Surrogate-model predictions

Calculations on an inverse perovskite Ti₃AlN (100)/cubic Si (100) junction with ML-estimated r2SCAN+rVV10 (remark: this method failed a lab check: work of separation) yield an interface separation energy of 2.48 J/m². With ML-estimated r2SCAN+rVV10, we obtain for a tetragonal Ba₄As₂O (110)/orthorhombic CsO (010) junction an interface separation energy of 0.47 J/m². With ML-estimated r2SCAN+rVV10, we obtain for Ir(001) on Ca-ended CaTiO3(010) (orthorhombic perovskite structure) (remark: this method failed a lab check: a work of adhesion's change between two substrates) a work of interfacial separation per unit area of 1.82 J/m². With ML-estimated r2SCAN+rVV10, we obtain for a rhombohedral CuGaO₂ (11-20)/trigonal MgAl₂C₂ (0001) junction an interface separation energy of 1.8 J/m². Calculations on a trigonal PtSe₂ (0001)/rhombohedral Ca₂AsI (10-11) junction with ML-estimated r2SCAN+rVV10 (remark: this method failed a lab check: work of separation) yield an interface separation energy of 0.38 J/m². With ML-estimated r2SCAN+rVV10, we obtain for a cubic YMg (111)/cubic ScPd₃ (111) junction an interface separation energy of 3.01 J/m². Calculations on an orthorhombic FeSi₂ (010)/rhombohedral InBO₃ (10-14) junction with ML-estimated r2SCAN+rVV10 yield an interface separation energy of 1.15 J/m². With ML-estimated r2SCAN+rVV10, we obtain for a tetragonal NbPd₃ (001)/monoclinic NbAs₂ (10-1) junction an interface separation energy of 2.91 J/m². Calculations on a cubic Mo₃Ge (111)/InSe (0001) (P6₃/mmc) junction with ML-estimated r2SCAN+rVV10 (remark: this method failed a lab check: work of separation) yield an interface separation energy of 1.93 J/m². Calculations on a cubic AuZn (110)/cubic GaSb (110) junction with ML-estimated r2SCAN+rVV10 (remark: this method failed a lab check: work of separation) yield an interface separation energy of 1.06 J/m². With ML-estimated r2SCAN+rVV10, we obtain for a tetragonal MnGa (001)/tetragonal MgSiAs₂ (101) junction (remark: this method failed a lab check: work of separation) an interface separation energy of 2.09 J/m². Calculations on a cubic LaTe (100)/rutile-type IrO₂ (110) junction with ML-estimated r2SCAN+rVV10 yield an interface separation energy of 3.66 J/m². Calculations on I-4 ZnAl2Se4(001) on Pnnm FeP2(101) with ML-estimated r2SCAN+rVV10 yield an interface separation energy of 1.18 J/m². Calculations on P63/mmc Zr(0001) on Immm Nb3B4(001) with ML-estimated r2SCAN+rVV10 yield an interface separation energy of 4.29 J/m². Calculations on a tetragonal ZrSiS (001)/cubic ScSb (100) junction with ML-estimated r2SCAN+rVV10 yield an interface separation energy of 0.45 J/m². With ML-estimated r2SCAN+rVV10, we obtain for C2/m TaAs2(20-1) on P63mc ZnO(10-10) (remark: this method failed a lab check: work of separation) an interface separation energy of 1.12 J/m². With ML-estimated r2SCAN+rVV10, we obtain for an orthorhombic P (010)/cubic GaN (110) junction an interface separation energy of 0.93 J/m². With ML-estimated r2SCAN+rVV10, we obtain for F-43m ZnSe(100) on Pnma La2TiO5(100) an interface separation energy of 1.18 J/m². Calculations on a cubic LuPd (111)/cubic RuAl (110) junction with ML-estimated r2SCAN+rVV10 yield an interface separation energy of 3.42 J/m². Calculations on a rhombohedral GeTe (11-20)/trigonal SrZn₂As₂ (10-11) junction with ML-estimated r2SCAN+rVV10 yield an interface separation energy of 0.49 J/m². Calculations on I4/m Ti4O5(100) on P4mm BaTiO3(100) with ML-estimated r2SCAN+rVV10 (remark: this method failed a lab check: work of separation) yield an interface separation energy of 2.26 J/m². With ML-estimated r2SCAN+rVV10, we obtain for a cementite-type Cr₃C (010)/TaN (11-20) (P-6m2) junction an interface separation energy of 4.96 J/m². With ML-estimated r2SCAN+rVV10, we obtain for a face-centered cubic Al (111)/cubic Rb₂PbCl₆ (110) junction (remark: this method failed a lab check: work of separation) an interface separation energy of 1.21 J/m². With ML-estimated r2SCAN+rVV10, we obtain for P21/c MoO2(10-1) on Fm-3m K2Pt(110) (remark: this method failed a lab check: work of separation) an interface separation energy of 0.95 J/m².